Machine-learning estimates, not calculations

## Al (001) on a WB (112) substrate
surrogate r2SCAN+rVV10 results
remark: this method has passed no lab check, and failed one on pairs that react
ideal work of separation: 3.02 J/m²

## Ir3Si4 (100) (Pnma)/SrSn (001) (Cmcm) stack
surrogate r2SCAN+rVV10 results
ideal work of separation: 1.81 J/m²

## Mg (0001) (P6_3/mmc)/CeO2 (111) (Fm-3m) stack
surrogate r2SCAN+rVV10 results
remark: this method failed a lab check: work of separation
ideal work of separation: 1.6 J/m²

## Nb (100) (Im-3m)/ZrSi (010) (Cmcm) stack
surrogate r2SCAN+rVV10 results
ideal work of separation: 3.51 J/m²

## Pm-3m LaPd3(111) on 6H SiC(0001)B
surrogate r2SCAN+rVV10 results
remark: this method failed a lab check: work of separation
ideal work of separation: 3.96 J/m²

## B6P (01-12) (R-3m)/K2S (111) (Fm-3m) stack
surrogate r2SCAN+rVV10 results
ideal work of separation: 0.28 J/m²

## AuZn (100) (Pm-3m)/Ag2O (100) (Pn-3m) stack
surrogate r2SCAN+rVV10 results
remark: this method failed a lab check: work of separation
ideal work of separation: 2.84 J/m²

## V8N (100) (P4_2/mnm)/Zr2InN (0001) (P6_3/mmc) stack
surrogate r2SCAN+rVV10 results
ideal work of separation: 4.46 J/m²

## BaAg5 (0001) (P6/mmm)/YAg (111) (Pm-3m) stack
surrogate r2SCAN+rVV10 results
ideal work of separation: 2.27 J/m²

## ZrRh3 (111) (Pm-3m)/Co (111) (Fm-3m) stack
surrogate r2SCAN+rVV10 results
ideal work of separation: 4.14 J/m²

## Ta2Ni (110) (I4/mcm)/BaNbO3 (110) (Pm-3m) stack
surrogate r2SCAN+rVV10 results
ideal work of separation: 2.78 J/m²

## Ge3N4 (10-10) (P31c)/TiNiSn (110) (F-43m) stack
surrogate r2SCAN+rVV10 results
ideal work of separation: 3.4 J/m²

## ScAlN2 (100) (Pmc2_1) [wurtzite (11-20)]/MgO (100) (Fm-3m) stack
surrogate r2SCAN+rVV10 results
ideal work of separation: 0.82 J/m²

## TiSb2 (101) (I4/mcm)/Nb3Au (110) (Pm-3n) stack
surrogate r2SCAN+rVV10 results
ideal work of separation: 3.1 J/m²

## I4/mcm Zr2Ni(110) on P6/mmm YCu5(11-21)
surrogate r2SCAN+rVV10 results
ideal work of separation: 3.21 J/m²

## Ti3Al (10-10) (P6_3/mmc)/HfSiO4 (110) (I4_1/amd) stack
surrogate r2SCAN+rVV10 results
remark: this method failed a lab check: work of separation
ideal work of separation: 2.07 J/m²